A (03-1) slab of ordered SrMg0.75Cd0.25PF in P1 (from the bulk band edges) was studied in ML-r2SCAN meta-GGA, where its VBM depth below vacuum equals 3.92 eV. Within ML-r²SCAN+rVV10 with HSE06 band edges, a palladium (001)/zinc metatitanate (0001) stack is found to have an electron injection barrier of 2.43 eV.